Estimates from a network trained on simulations (not simulated directly)

ML-DFT (r2SCAN) run on Zn3WN4 (I-42m, no. 121), at 300 K finished: lattice thermal conductivity κ_pure of isotopically pure material = 47 W/m-K
ML-DFT (r2SCAN) run on Sr3MgZrHgSe7 (P21, no. 4) finished: Tr(κ_L)/3 of the isotopically pure material at 300 K (BTE, r2SCAN functional) = 0.6 W/m-K
ML-r²SCAN+rVV10 run on TlGa25SbAs25 (R3, no. 146), at 300 K finished: lattice thermal conductivity κ_pure of isotopically pure material = 12 W/m-K
ML-DFT (r2SCAN) run on Mg7Sc7Ga7Co2S31 (P21), at 300 K finished: lattice thermal conductivity κ_pure of isotopically pure material = 4 W/m-K
ML-r²SCAN+rVV10 run on CaMg2As2 (P-3m1, no. 164), at 300 K finished: lattice thermal conductivity κ_pure of isotopically pure material = 8 W/m-K
ML-r²SCAN+rVV10 run on Cs6Ba2Ge3Bi4Se (R-3, no. 148), temperature: 300 finished: Tr(κ_L)/3 of the isotopically pure material at 300 K (BTE, r2SCAN functional) = 0.25 W/m-K
ML-DFT (r2SCAN) run on ZnBeS2 (I-42d, no. 122), temperature: 300 finished: Tr(κ_L)/3 of the isotopically pure material at 300 K (BTE, r2SCAN functional) = 22 W/m-K
ML-r²SCAN+rVV10 run on Sr3In2P4 (Pnnm, no. 58), at 300 K finished: lattice thermal conductivity κ_pure of isotopically pure material = 3.1 W/m-K
ML-DFT (r2SCAN) run on Bi2Ge2O7 (C2/m, no. 12), at 300 K finished: lattice thermal conductivity κ_pure of isotopically pure material = 1.8 W/m-K
ML-r²SCAN+rVV10 run on Na3ScCl6 (Pc, no. 7), at 300 K finished: lattice thermal conductivity κ_pure of isotopically pure material = 0.6 W/m-K
ML-r²SCAN+rVV10 run on ZnGa3CuGe2As2S5 (I212121), temperature: 300 finished: Tr(κ_L)/3 of the isotopically pure material at 300 K (BTE, r2SCAN functional) = 9 W/m-K
ML-DFT (r2SCAN) run on SrCr2VO6 (Cmc21), at 300 K finished: lattice thermal conductivity κ_pure of isotopically pure material = 7 W/m-K
ML-DFT (r2SCAN) run on Ba8CaNb2O22 (P3m1) finished: Tr(κ_L)/3 of the isotopically pure material at 300 K (BTE, r2SCAN functional) = 1.4 W/m-K
ML-DFT (r2SCAN) run on GaAs3O9 (Cc, no. 9) finished: Tr(κ_L)/3 of the isotopically pure material at 300 K (BTE, r2SCAN functional) = 2.6 W/m-K
ML-DFT (r2SCAN) run on Sr3ZnSi2 (P21/c, no. 14) finished: Tr(κ_L)/3 of the isotopically pure material at 300 K (BTE, r2SCAN functional) = 1.6 W/m-K
ML-r²SCAN+U run on Rb2FeF5 (Pnma, no. 62), at 300 K finished: lattice thermal conductivity κ_pure of isotopically pure material = 1.0 W/m-K
ML-DFT (r2SCAN) run on ScCuAs9F7 (R-3, no. 148), at 300 K finished: lattice thermal conductivity κ_pure of isotopically pure material = 1.5 W/m-K
ML-r²SCAN+rVV10 run on Ga6W8Sr3Te5Se6S17 (P3, no. 143), temperature: 300 finished: Tr(κ_L)/3 of the isotopically pure material at 300 K (BTE, r2SCAN functional) = 8 W/m-K
ML-DFT (r2SCAN) run on NaBaB5O9 (P21/c), at 300 K finished: lattice thermal conductivity κ_pure of isotopically pure material = 1.7 W/m-K
ML-r²SCAN+U run on MgTi(CO3)2 (R-3, no. 148), at 300 K finished: lattice thermal conductivity κ_pure of isotopically pure material = 12 W/m-K
ML-DFT (r2SCAN) run on Sr2Y2Zn8O13 (P1, no. 1) finished: Tr(κ_L)/3 of the isotopically pure material at 300 K (BTE, r2SCAN functional) = 2.6 W/m-K
ML-DFT (r2SCAN) run on CdGeP2 (I-42d), temperature: 300 finished: Tr(κ_L)/3 of the isotopically pure material at 300 K (BTE, r2SCAN functional) = 15 W/m-K
ML-DFT (r2SCAN) run on Ag5NbO5 (C2/c), at 300 K finished: lattice thermal conductivity κ_pure of isotopically pure material = 1.0 W/m-K
ML-r²SCAN+rVV10 run on Ca6P3N (R-3, no. 148), at 300 K finished: lattice thermal conductivity κ_pure of isotopically pure material = 4 W/m-K